# Approximate values from a learned model for materials that may not exist (not simulated directly)

| Crystal | Space group | System | Functional | Remark | Result |
|---|---|---|---|---|---|
| CsY2Hf9Sc4N18 | P31m | (11-20) slab | ML-r2SCAN | - | vacuum work function 2.99 eV |
| amorphous Si29Zr28Te43 | - | - | ML-r2SCAN with HSE06's shift | a learned potential made the glass; this method failed a lab check | predicted Tauc gap 1.40 eV |